Machine-learning estimates (not calculations):

[ML-r2SCAN] orthorhombic YPtCu₂Ga₂ (space group Cmmm, No. 65): reflectance (450 nm) = 42.6 %
[ML-r2SCAN] tetragonal LaNi₄P₃ (space group P4/mmm, No. 123): mean sound speed = 2.82 km/s
[ML-r2SCAN] CaMn2Fe4Au (space group P-62m): cohesive energy = 3.74 eV/atom
[ML-r2SCAN] CuNi2Pd2Pt3 (space group Fmmm): elastic constant (C13) = 170 GPa
[ML-r2SCAN] Y4Si9Ge3Au4 (space group P3): unscreened plasma energy of free electrons = 2.65 eV
[ML-r2SCAN+U] BeZnNi2F8 (space group C2/m): elastic constant (C66) = 27.5 GPa
[ML-r2SCAN] orthorhombic Zn₁₄PaIr (space group Cmmm, No. 65): absorption of a small sphere in water (700 to 1350 nm) = 3.18 μm²/μm³
[ML-r2SCAN] Sr3Rh7P2 (space group R-3m): interband ε2 (0.5 eV) = 72
[ML-HSE06] hexagonal Sr₆Nb₂O₁₁ (space group P6₃/mcm, No. 193): estimated least direct gap = 4.71 eV
[ML-r2SCAN+rVV10] orthorhombic Cs₂AgSb (space group Cmcm, No. 63), at 300 K: lattice thermal diffusivity = 0.58 mm²/s
[ML-r2SCAN] tetragonal YRuVMg (space group I4̄m2, No. 119): reflectance (dip in reflectance) = 50.0 %
[ML-r2SCAN+U] rhombohedral GdCr₃(ScO₃)₄ (space group R32, No. 155), at 300 K: lattice thermal conductivity = 6.0 W/(m K)
[ML-r2SCAN] rhombohedral Y₆In₃Fe₂Ni (space group R3̄m, No. 166): resistivity times mean free path along worst axis = 33.6 ×10⁻¹⁶ Ω m²
[ML-r2SCAN] Hf2N2O (space group P-3m1): ionic permittivity = 25.9
[ML-r2SCAN] rhombohedral LaPt₂Si₂ (space group R3m, No. 160): highest plasma frequency = 5.47 eV
[ML-r2SCAN+rVV10] rhombohedral CsPd₂S₃ (space group R3̄m, No. 166): distance to the next conduction band = 0.43 eV
[ML-r2SCAN+U] monoclinic Zn₃Fe₂Ge₄S₅O₆ (space group Cm, No. 8): largest atomic moment = 3.45 μB
[ML-r2SCAN] orthorhombic Sr₂AlCu₂ (space group Immm, No. 71): interband ε2 (1.25 eV) = 25.5
[ML-r2SCAN+rVV10 shifted to the HSE06 gap] rhombohedral CsYSe₂ (space group R3̄m, No. 166): efficiency of an ideal solar cell 0.5 μm thick by direct absorption = 1.3 %
[ML-r2SCAN shifted to the HSE06 gap + spin-orbit coupling] orthorhombic Bi₂OSe₂ (space group Cmc2₁, No. 36): direct absorption at 589 nm = 27.9 per μm
[ML-r2SCAN with HSE06 band edges] monoclinic Al₂P₄O₁₃ (space group C2/c, No. 15), Hᵢ, in the growth that favours it most (remark: further charges may be stable): formation energy with Fermi level at valence band top (charge 0) = 3.14 eV
[ML-r2SCAN shifted to the HSE06 gap] tetragonal Hf₃TiSi₄O₁₆ (space group P4̄m2, No. 115): direct absorption at 589 nm = 0.0 per μm
[ML-r2SCAN+rVV10] Cs3BaBi4O12 (space group Im-3m): rms Fermi velocity = 7.31 ×10⁵ m/s
[ML-r2SCAN] orthorhombic CaLaGaO₄ (space group P2₁2₁2₁, No. 19): Debye temperature of the mean phonon frequency = 588 K